Task: estimate the ML-DFT-r2SCAN result for Ti2Ir3Al in Cmmm, orthorhombic.
Answer: plasma frequency 4.24 eV